Surrogate-model predictions

monoclinic HfO2, nearest-neighbor pair of rhenium substituting for hafnium and fluorine substituting for oxygen
functional: ML-HSE06
remark: shallow levels aren't counted
transition level below conduction band (+3/+2): 3.34 eV

bixbyite Sc2O3, C_Sc-Hf_Sc complex
functional: estimated HSE06
remark: shallow levels aren't counted
-3/-4 level below the conduction band minimum: 0.55 eV